Surrogate-model predictions

Formula	Functional	Remark	Work of separation [J/m²]
hexagonal Si3N4(10-10) with a NbAu2(11-20) overlayer	surrogate r²SCAN+rVV10	this method failed a lab check: work of separation	2.77